Surrogate-model predictions

| Compound | Theory | Remark | W_sep [J/m2] |
|---|---|---|---|
| Pm-3m MgAu(110) on P41212 Ti5Si4(101) | ML-r2SCAN+rVV10 | - | 2.29 |
| P213 FeSi(100) covered by P21/c Co2Al9(001) | ML-r2SCAN+rVV10 | this method failed a lab check: work of separation | 3.88 |
| F-43m ScNiBi(110) covered by Pa-3 PtAs2(110) | ML-r2SCAN+rVV10 | - | 2.19 |
| Pm-3m LuPd(110) on I4/mcm Ta2Si(112) | ML-r2SCAN+rVV10 | - | 3.34 |
| P4mm BaTiO3(110) covered by Pnma LaCrO3(001) | ML-r2SCAN+rVV10 | - | 3.12 |
| Pm-3m NdCd(111) on P63/mmc Ti3AlC2(0001) | ML-r2SCAN+rVV10 | - | 3.04 |
| Im-3m Ta(100) covered by P6/mmm TiB2(10-12) | ML-r2SCAN+rVV10 | - | 4.53 |
| Pm-3m SrTl(110) covered by Pnma Nb2C(011) | ML-r2SCAN+rVV10 | - | 1.77 |